ML-r²SCAN+rVV10 with HSE06 band edges predicts that tetragonal MoSi2(110)/cubic YNiBi(110) (remark: this method failed a lab check) has an electron barrier of 0.12 eV.